Estimates for ideal, clean interfaces

Crystal & Theory & Work of separation (WoS) [J/m²] \\
\hline
CoSn$_2$ (101)/VB (111) interface & surrogate r2SCAN+rVV10 & 2.69 \\
FeNi$_3$ (111)/Cu (100) interface & surrogate r2SCAN+rVV10 & 3.72 \\